Properties predicted by machine learning (not first-principles results):

[ML-r²SCAN+rVV10] Co₂Te₁₀As₆Se₃ (space group No. 150), one arsenic and one tellurium atom with their lattice sites swapped, charge: 0: energy to exchange two nearby atoms = 0.25 eV
[ML-DFT (r2SCAN)] ZnAlSe₂ (space group No. 122), one aluminum and one zinc atom with their lattice sites swapped, charge: 0: energy to exchange two nearby atoms = 0.19 eV
[ML-DFT (r2SCAN)] Pd7Bi6O21 (space group R-3), Bi and Pd on each other's sites, charge: 0: energy to exchange two nearby atoms = 1.44 eV
[ML-DFT (r2SCAN)] InY3N4 (space group Cm), Y and In on each other's sites, charge: 0: energy to exchange two nearby atoms = 0.15 eV
[ML-DFT (r2SCAN)] SnSb₂As (space group No. 107), one antimony and one tin atom with their lattice sites swapped, charge: 0: energy to exchange two nearby atoms = 0.13 eV
[ML-DFT (r2SCAN)] ZrBaGe (space group No. 189), one germanium and one barium atom with their lattice sites swapped, charge: 0: energy to exchange two nearby atoms = 3.33 eV
[ML-DFT (r2SCAN)] Ba9Zn4Ga8Ag3Pd7 (space group R3m), Pd and Ga on each other's sites, charge: 0: energy to exchange two nearby atoms = 0.21 eV
[ML-DFT (r2SCAN)] C₈H₁₀O₈P₂U (space group No. 14), one hydrogen and one uranium atom with their lattice sites swapped, charge: 0: energy to exchange two nearby atoms = 5.91 eV